Calculated results with some random noise added

When C on O's site next to Sr on Hf's site in m-HfO2 is calculated with approximate HSE06 (remark: C_O–Sr_Hf(+4) may not be converged), the CBM-referenced depth of ε(+4/+2) is 3.3 eV.